Output of a DFT surrogate for known or invented materials (not simulated directly)

Se14Ge5Sb4Te77 glass | ML-HSE06 (remark: a learned potential made the glass) | predicted electronic gap not counting tail states 1.21 eV
(001)-oriented SrMo5O8 surface (#14) | ML-r2SCAN | E_surf 1.32 J/m2
(001)-oriented Fe2OF5 surface (#12) | ML-r2SCAN | E_surf 0.39 J/m2
In0.75Al0.25P/In0.5Al0.5As on In0.375Al0.625As(001) | ML-HSE06 + SOC (remark: this method failed a lab check) | barrier height for electrons going from In0.75Al0.25P to In0.5Al0.5As -0.11 eV
Cr2AlC (0001)/LaBr3 (10-11) interface | ML-r2SCAN+rVV10 with HSE06 band edges (remark: this method failed a lab check) | φ_Bn 1.27 eV
ordered Zr0.2Ti0.8C (#166) | ML-r2SCAN | predicted E_g 0.00 eV
ordered PbZr0.25Ti0.75O3 (#107), Cl(O), in the growth regime where the defect forms most readily | ML-r2SCAN with HSE06 band edges (remark: further charges may be stable) | E_form (E_F at midgap) 1.30 eV
BiTeO4 (#5), N(O), in the growth regime where the defect forms most readily | ML-r2SCAN with HSE06 band edges (remark: further charges may be stable) | E_form (E_F at midgap) 3.76 eV
TaRu on Cd2SeTe(001) | ML-r2SCAN with HSE06 band edges (remark: this method failed a lab check) | φ_Bn 0.06 eV
amorphous Ta74Y26 oxynitride with 29% N | ML-r2SCAN (remark: a learned potential made the glass) | predicted bandgap with tail states 2.76 eV
LiCuSiS3 (#9) | ML-r2SCAN | high-frequency dielectric constant ε_∞ (r2SCAN) 5.71
film of crystalline Mo3Ni on a-ZrO2 | ML-r2SCAN (remark: a learned potential made the glass) | unrelaxed work of separation 2.77 J/m2